1. lithium bismuth iron oxide Li5Bi2Fe3O10 (space group Cc), (100) surface plane, from the bulk band edges: ML-r2SCAN+U E_vac − E_VBM 4.86 eV
2. SeTe4(01-12) (space group P3121), from the bulk band edges: ML-r2SCAN+rVV10 E_vac − E_VBM 4.95 eV
3. WN2 (space group P63/mmc), (10-10) surface, from the bulk band edges: ML-DFT-HSE06 E_vac − E_VBM 4.94 eV
4. Sn2H3CPO3F2(001) (space group P-1), from the bulk band edges: ML-r2SCAN+rVV10 E_vac − E_VBM 5.88 eV
5. nickel tantalate(010) (space group Pbcn), from the bulk band edges: ML-r2SCAN+U E_vac − E_VBM 8.15 eV
6. AgYSi2O6 (space group C2/c), (110) surface, from the bulk band edges: ML-DFT-r2SCAN E_vac − E_VBM 6.68 eV
7. RbSmZnTe3 (space group Cmcm), (001) surface, from the bulk band edges: ML-DFT-HSE06 (remark: 4f levels left out) E_vac − E_VBM 5.01 eV
8. AlN4PZn2(110) (space group Pmn21), from the bulk band edges: ML-DFT-HSE06 E_vac − E_VBM 6.06 eV